Machine-learning estimates, not calculations

crystal  functional  remark  work of separation [J/m²]
thallium (0001)/potassium bromide (110)  ML-predicted r2SCAN+rVV10  this method failed a lab check: a work of adhesion's change between two substrates  0.3
cubic boron nitride (110) covered by trigonal SrZn2P2 (0001)  ML-predicted r2SCAN+rVV10  -  0.76
P42/mnm RuO2(100) on Pm-3m MgPd(110)  ML-predicted r2SCAN+rVV10  -  2.97
P-3m1 CaZn2As2(10-11) on R-3m NaYS2(10-14)  ML-predicted r2SCAN+rVV10  -  0.86
bcc radium (100) covered by tetragonal Pd4Se (110)  ML-predicted r2SCAN+rVV10  -  2.82
monoclinic zirconium trisulfide (001) covered by cubic scandium fluoride (110)  ML-predicted r2SCAN+rVV10  -  0.15
Cd(0001) on SnO2(110) (rutile structure)  ML-predicted r2SCAN+rVV10  this method failed a lab check: a work of adhesion's change between two substrates  1.1
β-Mn-type Mo3Al2C (110) covered by WC-type zirconium monotelluride (11-20)  ML-predicted r2SCAN+rVV10  -  2.37
platinum (001)/Mo-ended strontium molybdate(IV) (001)  ML-predicted r2SCAN+rVV10  this method has passed no lab check, and failed one on pairs that react  2.56
tetragonal zirconia (101) covered by CsCl-type LiTl (110)  ML-predicted r2SCAN+rVV10  this method failed a lab check: work of separation  0.83
platinum (001)/polar orthorhombic hafnia-structured zirconia (110)  ML-predicted r2SCAN+rVV10  this method failed a lab check: a work of adhesion's change between two substrates  1.69
cubic strontium sulfide (100) covered by hexagonal titanium diboride (10-12)  ML-predicted r2SCAN+rVV10  this method failed a lab check: work of separation  1.42
cubic lanthanum tristannide (111) covered by fcc gold (111)  ML-predicted r2SCAN+rVV10  -  1.95
Pmmn Cu3Al(100) on Pm-3m HoTl(110)  ML-predicted r2SCAN+rVV10  -  2.41
cubic PtSn2 (111) covered by monoclinic Pd7Se2 (001)  ML-predicted r2SCAN+rVV10  -  2.18
hexagonal Ta2GaC (0001) covered by L12 VIr3 (111)  ML-predicted r2SCAN+rVV10  -  6.07